Machine-learning estimates for possibly hypothetical materials

| formula | space group | functional | result |
|---|---|---|---|
| single-layer ZrNCl/Fe (110) interface | - | ML-r2SCAN+rVV10 | unrelaxed work of separation 0.44 J/m² |
| Rb$_4$MnGd$_3$O$_8$(OH)$_4$ | P1 | ML-HSE | predicted band gap 1.98 eV |